"Ba<sub>0.82</sub>Ca<sub>0.18</sub>Si<sub>2</sub>","ML-estimated energy gap","0.07 electron-volts"
"Li<sub>0.95</sub>Na<sub>0.05</sub>F","ML-estimated energy gap","12.08 electron-volts"
"LiBiP4O12","ML-estimated energy gap","4.27 electron-volts"
"TlLaS<sub>2</sub>","ML-estimated energy gap","3.34 electron-volts"
"Tl<sub>2</sub>SeBr<sub>6</sub> [Fm-3m, cubic]","ML-estimated energy gap","2.17 electron-volts"
"Tl1.94Na0.06S","ML-estimated energy gap","1.18 electron-volts"
"CdAg2GeTe4","ML-estimated energy gap","0.55 electron-volts"
"Na2Si2Hg3O8","ML-estimated energy gap","3.29 electron-volts"